formula, symmetry, case, method, remark, result
CsBe₂GaF₈, R3̄m, -, ML-r2SCAN+SOC, -, band gap E_g including spin-orbit coupling (r2SCAN) 7.53 eV
Dy (101̄0)/InGa₃N₄ (010) [wurtzite (11-20)] interface, -, -, ML-r2SCAN+rVV10, -, interface dipole -0.58 eV
Ag₇O₂S₂, C2/m, -, ML-DFT (r2SCAN), -, solar-weighted absorptance of an optically thick sample 71.0 %
Mo₂AgAs, P4mm, -, ML-DFT (r2SCAN), -, SOC-corrected formation energy -0.01 eV atom⁻¹
Lu₇SiIrO₈, F4̄3m, "vacancy on the Ir sublattice, at the allowed chemical potentials that minimize its formation energy", ML-r2SCAN with HSE06 band edges, further charges may be stable, formation energy in the +2 charge state with the Fermi level at the valence band maximum 0.12 eV
SrCa3Ni, Pm-3m, -, ML-DFT (r2SCAN), -, interband ε_2 at 1.5 eV 14.5
Hg₂CdTe₃, Cmc2₁, -, ML-r2SCAN+rVV10, -, second-order elastic constant C13 31 GPa
AcSnSbO₆, P3̄1c, -, ML-r2SCAN shifted to the HSE06 gap, -, n(E ⊥ c) at 589 nm 1.87
Zr₂₈CuBi₇Ir₇Au₇, C2/c, -, ML-DFT (r2SCAN), -, bulk modulus of elasticity 125 GPa
Sr21Zr3Ir16Pd8, Pnma, -, ML-DFT (r2SCAN), -, cohesive energy with SOC 4.41 eV atom⁻¹
HfPt₇Ge₂, I4/mmm, -, ML-DFT (r2SCAN), -, atomization energy per atom 6.13 eV atom⁻¹
TaRhPb, Cmcm, -, ML-DFT (r2SCAN), -, Debye temperature 181 K
ZrMo₂B₆, Cmmm, -, ML-DFT-PBEsol, -, E 499 GPa
MgIn₂Ni₄SnO₁₀, P2₁/m, -, ML-r2SCAN+U, -, density-of-states mass of conduction electrons 0.29 mₑ
BaSrZnTe₃, Cmcm, -, ML-r2SCAN+rVV10 shifted to the HSE06 gap, -, energy at which direct absorption first reaches 10 per micrometre 3.28 eV
NaCu₂F₈, I222, -, ML-DFT (r2SCAN), -, mean-field ordering temperature 16.3 K
Sr₆TiAl₉Cu₁₂Pd₁₀, P4̄m2, -, ML-DFT (r2SCAN), -, ε′(633 nm) -11.2
CaCu₄P₃, P4/mmm, -, ML-DFT (r2SCAN), -, reflectance at 450 nm 40.1 %
Zr₄Pt₄Ag₃Te, P4̄3m, -, ML-DFT (r2SCAN), -, E 112 GPa
RbFeF₃, Cmcm, at T = 300 K, ML-r2SCAN+U, -, phonon thermal conductivity parallel to c 2.08 W/(m K)
TiSeO4, Cmcm, -, ML-r2SCAN+U, -, hole DOS mass m_dh 3.02 mₑ
Nb₂RhIrSi₂, Pm, -, ML-hybrid DFT (HSE06), -, estimated minimum direct energy gap 1.34 eV
B, Fd3̄m, monovacancy, ML-hybrid DFT (HSE06), further charges may be stable, acceptor level (0/-) below E_c 1.23 eV
La₃CeF₄Se₃, Pm, -, ML-DFT (r2SCAN), -, mass density 6.13 g/cm^3
Pd5Sb, Cmme, -, ML-DFT (r2SCAN), -, DOS at the Fermi level 0.488 per eV per atom
ZrSc₃Ga₃NiGe₂, P3m1, -, ML-DFT (r2SCAN), -, daylight transmittance of a 10 nm film 21.5 %
Sr2LaMn3O9, P-3c1, -, ML-DFT (r2SCAN), -, mass density 6.09 g/cm^3
La2Mo2Zn2C, C2/m, -, ML-DFT (r2SCAN), -, volume per atom 20.1 Å³ per atom
Zr6NiIr2, Pnnm, -, ML-DFT (r2SCAN), -, E 97 GPa
IrZnMg3, P21/c, -, ML-DFT (r2SCAN), -, ε′(633 nm) -4.0
MgBeO2, Pna21, -, ML-DFT (r2SCAN), -, "highest e_31,f under substrate clamping 1.72 C/m²"
Bi₄CrS₇, C2/m, -, ML-DFT (r2SCAN), -, ε″(633 nm) 5.6